These calculated values have been blurred a little, so none is exact

We ran approximate HSE on a Hf vacancy defect paired with Sn on the Hf site in baddeleyite-type HfO2 (remark: the host may rearrange around Sn_Hf–v_Hf(-2); Sn_Hf–v_Hf(-4) may not be converged; Sn_Hf–v_Hf can rearrange into a lower defect) and found that its transition level above valence band (-2/-4) is 2.57 eV.